Surrogate-model predictions

Ag (001)–NaF (001) interface
functional: estimated r2SCAN+rVV10
remark: this method failed a lab check: a work of adhesion's change between two substrates
ideal work of separation: 0.35 J m⁻²

P-6m2 ZrTe(11-20) on Pnma Ni2Si(001)
functional: estimated r2SCAN+rVV10
ideal work of separation: 2.51 J m⁻²